Learned estimates of DFT results for known or invented materials (not simulated directly)

[ML-r²SCAN] GdNi₅Si₃ in Pnma, #62, (2 1 0) slab: adsorption energy of H by r2SCAN = -0.79 eV
[ML-r²SCAN+rVV10] Cd₄TeS₃ in P4̄3m, #215: bulk modulus = 56 GPa
[ML-r²SCAN+rVV10] Bi₄Cu₈O₄S₇ in I4̄m2, #119, (1 0 9) slab: surface energy = 0.65 J/m²
[ML-HSE06 + SOC] In0.125Ga0.875As/GaAs0.8125Sb0.1875 on GaAs(110) (remark: this method failed a lab check): hole barrier from the first layer into the second = -0.24 eV
[ML-HSE06] K₂PdTeSe in Imm2, #44: estimated band gap = 1.50 eV
[an ML model of a dielectric-dependent hybrid + SOC] Ba₀.₅Pb₀.₅HfO₃/Ca₀.₅Pb₀.₅HfO₃ heterojunction, coherently strained to (001)-oriented KNb₀.₅Sb₀.₅O₃ (remark: this method failed a lab check): hole barrier from the first layer into the second = -0.53 eV
[ML-r²SCAN] HgZn₅I₁₂ in I222, #23: electronic permittivity by r2SCAN = 4.09
[ML-HSE06] Na₄UO₅ in I4/m, #87, carbon dopant on an oxygen site (C_O) (remark: further charges may be stable): transition level above valence band (+1/0) = 2.38 eV
[ML-r²SCAN] Sc3HfP4 in Cmmm, neutral Hf vacancy, Hf-rich: formation energy = 4.79 eV
[ML-r²SCAN] (B,Be)O_x-inserted amorphous SiO₂/HfO₂ (inserted cations: 75% B, 25% Be) (remark: a learned potential made the glass; this method failed a lab check; the HfO2 is largely crystalline): threshold shift = -0.054 V
[ML-r²SCAN with HSE06 band edges] Zr₂Ni/H-terminated diamond(111) Schottky junction (remark: this method failed a lab check): electron barrier = 4.10 eV
[ML-r²SCAN with HSE06's shift] amorphous Ge45Ag18Si6S31 (remark: a learned potential made the glass; this method failed a lab check): estimated Tauc gap = 0.46 eV
[ML-r²SCAN] a-Ge₂₂As₃₃Sb₃Se₄₂ (at.%) (remark: a learned potential made the glass): static dielectric constant = 12.7
[ML-r²SCAN] Zr2Co3Ge in P63/mmc (remark: without LO-TO splitting): highest zone-center phonon = 286 cm⁻¹
[ML-HSE06 + SOC] In₀.₈₁₂₅Ga₀.₁₈₇₅As/InAs₀.₁₈₇₅P₀.₈₁₂₅ heterojunction, coherently strained to (110)-oriented InP (remark: this method failed a lab check): hole barrier from the first layer into the second = 0.43 eV
[ML-r²SCAN+rVV10 with HSE06 band edges] F-43m CdSe(100) on P63/mmc MoSe2(0001): valence offset (film less substrate) = -0.01 eV
[ML-HSE06] Ba₂TeO₅ in C2, #5: estimated band gap = 4.10 eV
[ML-r²SCAN with hybrid band edges] Si₀.₆Ge₀.₄O₂/InGaAs₂ gate stack (remark: a learned potential made the glass; this method failed a lab check): electron barrier = 3.31 eV
[ML-r²SCAN] Pr₂NiPtO₆ in P2₁/c, #14, (1 0 1̄) slab (remark: 4f levels left out): ionization energy = 5.07 eV
[ML-r²SCAN] Sr₂PbTiO₆ in P2₁/c, #14, neutral oxygen monovacancy (V_O), O-rich conditions: formation energy = 2.29 eV
[an ML model of the study of a defect (r²SCAN+rVV10, against HSE06's band edges)] Ca2BiI in R-3m, interstitial H (remark: further charges may be stable): defect's formation energy in mid-gap, under the growth that favours it = 1.06 eV
[ML-r²SCAN+rVV10] amorphous Ca48Zn42W10 oxide (remark: a learned potential made the glass): Young's modulus = 75 GPa
[ML-r²SCAN+rVV10 with HSE06 band edges] BaZnF₄(010) [Cmc2₁] on top of Cs₂PtCl₆(110) [Fm3̄m]: valence offset (film less substrate) = -1.19 eV
[an ML model of the study of adsorption in HSE06 (starting from r²SCAN+rVV10's structures)] GdAsP4 in P21/m, (001) surface: adsorption energy of O by HSE06 = 0.04 eV
[ML-r²SCAN] Cu₄FeAl₅ in P3̄m1, #164, (011̄3) slab: surface energy = 1.47 J/m²
[ML-r²SCAN+rVV10] Eu₂SeI₂ in Ama2, #40: formation energy = -2.00 eV per atom
[ML-r²SCAN] crystalline TiIn on amorphous ZrO2 (remark: a learned potential made the glass): unrelaxed work of separation = 2.69 J/m²
[ML-r²SCAN+rVV10] BL SrHI (remark: this method failed a lab check): work of separation = 0.251 J/m²
[ML-r²SCAN] Sr₃Sb₂O₆ in P1̄, #2: electronic permittivity = 3.64
[ML-r²SCAN] Ra₄Zn₄Se₃SO₄ in P2/m, #10: static dielectric constant = 15.1
[ML-HSE06 + SOC] Al0.6875Ga0.3125As/GaAs on AlAs0.6875P0.3125(001) (remark: this method failed a lab check): electron barrier from the first layer into the second = -0.13 eV
[ML-r²SCAN] SrSn(AsO4)2 in C2/m, (001) surface, from the bulk band edges: ionization energy = 5.21 eV